Output of a DFT surrogate for possibly hypothetical materials (not first-principles results).

ML-r2SCAN+U+rVV10 run on V₂HgF₁₂ (P2₁) finished: modulus of rigidity = 8.7 GPa
ML-r²SCAN run on TiHf₃Sr₄O₁₂ (P1̄) finished: modulus of rigidity = 100 GPa